Predictions of a model fitted to DFT (not first-principles results).

* monoclinic Sr<sub>3</sub>Ca<sub>3</sub>Te<sub>3</sub>SeS<sub>2</sub> [C2/m], 300 K: ML-r²SCAN+rVV10 lattice thermal conductivity κ<sub>l</sub> in the absence of isotopic disorder 4.4 W/(m·K)
* tetragonal Be<sub>4</sub>Te<sub>3</sub>Se [P-4m2]: ML-r²SCAN+rVV10 average lattice thermal conductivity κ<sub>L</sub> at 300 K without isotope scattering (Boltzmann transport equation, r2SCAN) 62 W/(m·K)
* rhombohedral Cd<sub>4</sub>ZnS<sub>5</sub> [R3m]: ML-r²SCAN+rVV10 average lattice thermal conductivity κ<sub>L</sub> at 300 K without isotope scattering (Boltzmann transport equation, r2SCAN) 7.4 W/(m·K)
* triclinic Ni<sub>7</sub>Mn<sub>23</sub>O<sub>40</sub> [P-1], 300 K: ML-r²SCAN+U lattice thermal conductivity κ<sub>l</sub> in the absence of isotopic disorder 9.4 W/(m·K)
* SrCuV2O7 [Pnma], at 300 K: ML-r2SCAN lattice thermal conductivity κ<sub>l</sub> in the absence of isotopic disorder 2.64 W/(m·K)
* tetragonal Mg<sub>3</sub>BeTe<sub>4</sub> [I-42m], temperature: 300: ML-r2SCAN average lattice thermal conductivity κ<sub>L</sub> at 300 K without isotope scattering (Boltzmann transport equation, r2SCAN) 14.0 W/(m·K)
* NaMgBO3 [P63/mmc], temperature: 300: ML-r2SCAN average lattice thermal conductivity κ<sub>L</sub> at 300 K without isotope scattering (Boltzmann transport equation, r2SCAN) 8.7 W/(m·K)
* perovskite SmRhO<sub>3</sub>, temperature: 300: ML-r²SCAN+rVV10 average lattice thermal conductivity κ<sub>L</sub> at 300 K without isotope scattering (Boltzmann transport equation, r2SCAN) 7.8 W/(m·K)